Estimates for ideal, clean interfaces

| Formula | Functional | Remark | Work of separation [J/m²] |
|---|---|---|---|
| Fm-3m Al(110) deposited on I4/mmm ZrAl3(001) | estimated r2SCAN+rVV10 | - | 2.18 |
| P63/mmc Ru(0001) on Fm-3m RbCl(110) | estimated r2SCAN+rVV10 | this method failed a lab check: work of separation | 0.49 |
| Fm-3m La(100) deposited on Pm-3m TiRe(100) | estimated r2SCAN+rVV10 | - | 3.68 |
| R32 Ni3Se2(10-11) on I4122 CdAs2(110) | estimated r2SCAN+rVV10 | this method failed a lab check: work of separation | 0.74 |
| Fm-3m Rh(100) on Ia-3 Pr2O3(110) | estimated r2SCAN+rVV10 | this method failed a lab check: work of separation | 2.07 |
| I4/mcm CoSn2(100) deposited on Im-3m Fe(110) | estimated r2SCAN+rVV10 | - | 2.41 |
| Pnma PtSi(101) on P6/mmm YbSi2(11-20) | estimated r2SCAN+rVV10 | - | 2.21 |
| P6_3/mmc V2AlC(0001) deposited on P4_2/mnm FeGa3(111) | estimated r2SCAN+rVV10 | this method failed a lab check: work of separation | 3.93 |
| P6_3/mmc RhTe(10-10) deposited on P6/mmm YB2(11-20) | estimated r2SCAN+rVV10 | - | 2.33 |
| P6_3/mmc Be(0001) deposited on P-42_1m BaTe3(001) | estimated r2SCAN+rVV10 | this method failed a lab check: work of separation | 0.63 |
| Fm-3m Pd(111) deposited on R-3m CdCN2(01-12) | estimated r2SCAN+rVV10 | this method failed a lab check: work of separation | 1.24 |
| Pnma ZrGe(001) deposited on Fm-3m Co2MnSi(111) | estimated r2SCAN+rVV10 | - | 4.05 |